Estimates from a network trained on simulations for real and hypothetical materials.

[ML-r²SCAN+rVV10] GaAsS4(0001) (P3121) with a LiF(100) overlayer (remark: this method failed a lab check): work per unit area to separate the interface into two free surfaces = 0.2 J/m²
[ML-HSE06+D3] rhombohedral RhTeI [R3m]: static ε_r = 14
[ML-r²SCAN+rVV10] monolayer GaTe on CoSi2(111): work of adhesion W_adh for rigid separation = 0.3 J/m²
[ML-r²SCAN+rVV10] glassy Sn-Mg-Zn-O (cation ratio Sn:Mg:Zn = 64:26:10) (remark: a learned potential made the glass): density ρ = 5.9 g/cm^3
[ML-r²SCAN+rVV10] Si14H8Cl2N2O2Re [P-1]: m_h = 3.0 m_0
[ML-r²SCAN+rVV10] SiSeF8 [P-3]: predicted VBM–CBM gap = 5.6 eV
[ML-r²SCAN] tetragonal CaMgAu4O8 [I-4]: m_h = 4 m_0
[ML-r²SCAN with HSE06's shift] glassy Zr-Ti-Al-O (cation ratio Zr:Ti:Al = 65:23:12) (remark: a learned potential made the glass; this method failed a lab check): predicted Tauc gap energy E_T = 4.4 eV
[ML-r²SCAN] tetragonal LiTi2Ir3 [P4/mmm]: room-temperature resistivity = 11 μΩ-cm
[ML-r²SCAN] crystalline Nb3TaN4 on amorphous HfO2 with 4.5 O/nm² between them (remark: a learned potential made the glass; this method failed a lab check): effective work function (EWF) = 4.8 eV
[ML-r²SCAN] orthorhombic Cs2Pt3(P2O7)2 [Imma]: m_h = 1.6 m_0
[ML-HSE06] triclinic Y8Sc7CrO24 [P-1]: predicted VBM–CBM gap = 5.0 eV
[ML-r²SCAN] Au3Ru gate electrode on a-Al2O3, with 2 interfacial O atoms per nm² (remark: a learned potential made the glass): work of adhesion W_ad for rigid separation = 1.5 J/m²
[ML-r²SCAN] orthorhombic RbNbCu4Bi2S8 [Cmcm]: formation enthalpy = -0.7 eV atom⁻¹
[ML-HSE06 + SOC] interface of Hg0.125Zn0.4375Cd0.4375S0.4375Te0.5625 with InGaSb (In content 43.75%) grown on GaAs(001) (remark: this method failed a lab check): hole barrier from Hg0.125Zn0.4375Cd0.4375S0.4375Te0.5625 into In0.4375Ga0.5625Sb = -1.3 eV
[ML-r²SCAN] amorphous SiO2/HfO2 with a mixed-oxide dipole layer (75% U, 25% Pr) (remark: a learned potential made the glass; this method failed a lab check; the HfO2 is largely crystalline): ΔVt = -0.25 V
[ML-r²SCAN] Re3W on amorphous HfO2 with 2 O/nm² between them (remark: a learned potential made the glass; this method failed a lab check): effective work function (EWF) = 4.2 eV
[ML-r²SCAN] hexagonal Ti6In2Ge [P-62m]: plasma energy ħω_p = 1.9 eV
[ML-r²SCAN] tetragonal CuFeS2 (copper iron sulfide) [P-4m2] (remark: without LO-TO splitting): highest phonon wavenumber at q = 0 (without LO–TO splitting) = 349 cm-1
[ML-r²SCAN+U+rVV10 and PBEsol+U] monoclinic TaTcS4 [Pm]: ε_∞ = 15
[ML-r²SCAN+D4] monoclinic Li4MnSi2S7 [Cc]: K_0 = 40 GPa
[an ML model of a dielectric-dependent hybrid + SOC] interface of LaAl0.25In0.75O3 with KNbO3 grown on SrZr0.75Sn0.25O3(001) (remark: this method failed a lab check): electron barrier from LaAl0.25In0.75O3 into KNbO3 = -2.4 eV
[ML-r²SCAN] tetragonal Ta6Ti3Ir3RhW [P42/mmc]: plasma energy ħω_p = 3.3 eV
[ML-r²SCAN+rVV10] monoclinic NaLi(NH2)2 [P21]: electron band mass = 0.5 m_0